About these data: all values are estimated by a machine-learned model of the named method and are neither calculated nor measured. Some random noise has been added.

Our ML-estimated DFT-r2SCAN estimate of the dopant segregation energy (best interface site relative to the semiconductor interior, negative if the interface is preferred) for one Bi atom in place of a host Si atom at the Si (001) face beneath a layer of Ta₂AlC (remark: an idealized interface) is about -0.5 eV.
ML-estimated DFT-r2SCAN segregation energy per atom (most stable interface position minus a position inside the semiconductor) for substitutional N at the Si (110) face beneath a layer of Ti (remark: an idealized interface): about -3.02 eV.
The ML-estimated DFT-r2SCAN segregation energy per dopant atom for one W atom in an interstitial position at the interface between LaIr₅ and Si (111) (remark: an idealized interface) is -2.1 eV.
As for a substitutional Te atom at the interface that Si (001) forms with a-Al₂Hf₂O₇ (remark: an idealized interface; a learned potential made the glass), the dopant segregation energy (positive if the dopant prefers the semiconductor interior to every interface site) with ML-estimated DFT-r2SCAN comes out at -0.8 eV.
If ML-estimated DFT-r2SCAN is used for an interstitial Ni atom in the interfacial region of TiB₂/Si (111) (remark: an idealized interface), the resulting segregation energy (energy change on moving the dopant from inside the semiconductor to its most stable interface site) is -1.7 eV.
Estimated bulk-to-interface segregation energy for an interface between Yb and Si (110) containing the Na interstitial (remark: an idealized interface) (ML-estimated DFT-r2SCAN): -1.6 eV.
For reference, the ML-estimated DFT-r2SCAN segregation energy (energy change on moving the dopant from inside the semiconductor to its most stable interface site) for Fe at an interstitial site sitting between the Ta₃Sn film and the Si (110) surface (remark: an idealized interface) is about -3.1 eV.
For the YGa₂ (relaxed from COD 1523117)/SiGe (110) heterointerface hosting the N_Si substitutional defect (remark: an idealized interface), the dopant segregation energy (best interface site relative to the semiconductor interior, negative if the interface is preferred) expected from ML-estimated DFT-r2SCAN is -3.1 eV.
Within ML-estimated DFT-r2SCAN, the interfacial segregation energy (energy at the preferred interface site, taking the semiconductor interior as zero) for an extra Cu atom between lattice sites at the interface of Yb (fcc) on Si (001) (remark: an idealized interface) comes to -1.5 eV.
Note on Ga occupying one Si site at the junction of Y₂In (relaxed from COD 1539401) and SiGe (001) (remark: an idealized interface): bulk-to-interface transfer energy (dopant energy at the best interface site minus that in the semiconductor) with ML-estimated DFT-r2SCAN is -1.0 eV.
This section concerns the WNi₄/Si (001) heterointerface hosting a single As atom replacing Si (remark: an idealized interface), whose minimum segregation energy (interface minus semiconductor interior, at the most favourable site) in ML-estimated DFT-r2SCAN is -0.3 eV.
